The numbers that follow are not calculations or measurements: all are machine-learned estimates of what the specified method would give. Some random noise has been added.

Going by ML-r2SCAN+rVV10, the work of separation for the Pb(111)/ruthenium diboride-type RuB2(110) interface with a sheet density of 3.6e14 N atoms per cm² (remark: this method has passed no lab check, and failed one on pairs that react) should be 1.3 J/m2.
In ML-r2SCAN+rVV10, the interfacial work of separation associated with Al2O3(100) (β-gallia structure) covered first with 1.2e15 N atoms per square centimetre and then with In(101) (remark: this method failed a lab check: a work of adhesion's change between two substrates) is 0.5 J/m².
The predicted film-substrate work of separation (including relaxation, with the impurity remaining on the surface where it is more stable) for the Au(001)/Al-ended Nb2AlC(0001) (211 MAX structure) stack with 1.2e15 atoms/cm² of O between the layers (remark: this method has passed no lab check, and failed one on pairs that react), using ML-r2SCAN+rVV10, is about 0.8 J/m².
For reference, the ML-r2SCAN work of separation for the Ru(0001)/Pd-ended delafossite-type PdCoO2(0001) junction incorporating H at a dose of 1.3e15 cm^-2 (remark: not checked against measurements) is 3.2 J/m².
The ML-r2SCAN+rVV10 data give the relaxed film-substrate work of separation for Au(111) on Ni2Si(210) (Co2Si structure) with 0.25 ML of F where the two meet (remark: this method has passed no lab check, and failed one on pairs that react) as 1.6 J/m².
For Ru(0001) in contact with rock salt-type MgO(001) across an interface containing 13.6 atoms of H per square nanometre (remark: not checked against measurements), the relaxed adhesion energy (work per area to split the interface, minimized over which surface keeps the impurity) expected from ML-r2SCAN is 0.14 J/m².
When Co2Si-type Ni2Si(210) coated with Au(111), with 3.2e14 atoms/cm² of Cl at the boundary (remark: not checked against measurements) is treated with ML-r2SCAN, the relaxed separation energy per unit area is 0.87 J/m2.
The predicted interfacial work of separation (both surfaces relaxed, impurity retained by the one that binds it more strongly) for Au(111) on W2C(111) (ζ-Fe2N structure) with Cl at 0.23 monolayer coverage where the two meet (remark: this method has passed no lab check, and failed one on pairs that react), using ML-r2SCAN+rVV10, is 1.4 J/m2.
Note on Fe(110) deposited over 1.3e15 atoms/cm² of N on B-ended aluminium diboride-type TiB2(0001) (remark: not checked against measurements): relaxed separation work with ML-r2SCAN is 1.94 J/m2.
Our ML-r2SCAN+rVV10 estimate of the relaxed work of separation (cost per unit area of detaching the film, with the impurity on the more favourable face) for a film of Ir(001) on TiO2-ended BaTiO3(001) (cubic perovskite structure) with B at a dose of 3.2e14 cm^-2 at the interface (remark: this method failed a lab check: a work of adhesion's change between two substrates) is about 2.38 J/m².
For a system consisting of a film of In(101) on BaF2(111) (fluorite structure) with 1 ML of B at the interface (remark: not checked against measurements), the ML-r2SCAN relaxed separation work (lower of the values for leaving the impurity on the film or on the substrate) is about 0.2 J/m2.
The ML-r2SCAN+rVV10 number for the relaxed work of separation of Cr(110) on Pb-ended PbTiO3(100) (tetragonal perovskite structure) with H at 0.62 monolayer coverage where the two meet (remark: this method failed a lab check: a work of adhesion's change between two substrates) is 0.8 J/m2.
